Approximate values from a learned model for known or invented materials (not calculations):

AsBFHO₄ (P2₁2₁2₁)
functional: ML-r²SCAN+U+rVV10
shear modulus: 32.2 GPa

InAs/InAs₁₋ₓPₓ (x = 0.875) heterojunction, pseudomorphic on CdSe₀.₇₅Te₀.₂₅(110)
functional: ML-HSE06+SOC
remark: this method failed a lab check
hole barrier from the first layer into the second: 0.21 eV

CY₄ (R3̄m)
functional: ML-DFT-r2SCAN
formation energy: -0.20 eV/atom

F₄Rh₂S (R3̄m), (101̄7)-oriented surface
functional: ML-r²SCAN+rVV10
ionization potential: 6.32 eV

ZnO(0001̄)/Mg₂Au interface
functional: ML-r²SCAN with HSE06 band edges
remark: this method failed a lab check
electron barrier: 0.09 eV

B₄Co₂Mn₇Nd₂Ni (P6/mmm)
functional: ML-DFT-r2SCAN
shear modulus: 86 GPa

Y4Zn5Ge6 (Cmc21)
functional: ML-r²SCAN, quasi-harmonic to first order
mean linear thermal expansion at 300 K by r2SCAN: 13.6 10⁻⁶/K

Al₂CN₂Si (Cmc2₁)
functional: ML-DFT-r2SCAN
electron effective mass: 0.48 m_e

Rb17BaMg9TeF35 (I4mm)
functional: ML-r²SCAN+rVV10
formation energy: -3.37 eV/atom

NbMo deposited on HfO₂
functional: ML-DFT-r2SCAN
remark: a learned potential made the glass; this method failed a lab check
effective work function: 3.78 eV

Ti in the Cu matrix (T = 750 K)
functional: ML-DFT-r2SCAN
free energy of segregation to grain boundaries: -0.43 eV

Pd (I4/mmm), Si in dilute solid solution
functional: ML-DFT-r2SCAN
heat of solution from its element: -1.92 eV

Ba2Sr2Bi2O (I4/mmm), Ba migration by the vacancy mechanism, charge: 2, path: the easiest
functional: ML-r²SCAN+rVV10 on a learned potential's paths
migration barrier: 1.12 eV

AgCaCrMnPo₂Se₂ (Pm)
functional: ML-DFT-r2SCAN
estimated band gap: 0.00 eV

N₂W (P6₄22)
functional: ML-DFT-r2SCAN
hole mass: 0.81 m_e

film of Rb₂O(111) on CaMg₂N₂(0001)
functional: ML-r²SCAN+rVV10 with HSE06 band edges
valence offset (film less substrate): -0.13 eV

ordered Sr₁.₇₅Ba₀.₂₅MnGe₂OS₆ (Cm)
functional: ML-DFT-r2SCAN
estimated band gap: 2.40 eV

I₂TeU₂ (P6₃/mmc)
functional: ML-DFT-HSE06
estimated band gap: 0.19 eV

Na3Sb (P63/mmc), Ca on Na's site
functional: ML-r²SCAN+rVV10 with HSE06 band edges
remark: further charges may be stable
transition level above valence band (+1/0): 0.98 eV

V₂O₅(001)/RbLaO₂(101̄4) stack
functional: ML-r²SCAN+rVV10
remark: this method failed a lab check
work of separation: 0.67 J/m²

Ge₄HfSc₄ (C2/m), (101)-oriented surface
functional: ML-DFT-r2SCAN
work function: 3.99 eV

Ac₆O₁₂Sn (R3̄), Sn–Ac antisite pair, charge: 0
functional: ML-DFT-r2SCAN
energy to exchange two nearby atoms: 1.85 eV

SiO₂(001) (P4₁2₁2)/KLaO₂(0001) stack
functional: ML-r²SCAN+rVV10
remark: this method failed a lab check
work of separation: 1.20 J/m²

Cd₄Nb₉O₁₇ (C2)
functional: ML-DFT-r2SCAN
bulk modulus: 149 GPa

melt-quenched amorphous Si₃₁Se₃₄S₃₅
functional: ML-DFT-HSE06
remark: a learned potential made the glass
estimated gap without tail states: 3.33 eV

BBaF₂GaO₃ (P6₃/m), Si dopant on a Ga site
functional: ML-r²SCAN with HSE06 band edges
remark: further charges may be stable
transition level above valence band (+1/0): 6.29 eV

Al₉Ca₂Ir₃ (Cmcm), (310)-oriented surface
functional: ML-DFT-r2SCAN
work function: 3.68 eV

ordered Mg₀.₂₅Cd₀.₇₅S (P4̄3m), (221)-oriented surface, from the bulk band edges
functional: ML-DFT-HSE06
ionization potential: 6.71 eV

La3Hf3Sc6In5Ag6 (P-6)
functional: ML-r²SCAN, quasi-harmonic to first order
mean linear thermal expansion at 300 K by r2SCAN: 11.4 10⁻⁶/K

P in the Ir matrix (T = 500 K)
functional: ML-DFT-r2SCAN
free energy of segregation to grain boundaries: -1.80 eV

Ca3LaSb3 (R3c)
functional: ML-r²SCAN+rVV10
hole mass: 0.322 m_e

Ti13Bi3 (Amm2)
functional: ML-DFT-r2SCAN
bulk modulus: 102 GPa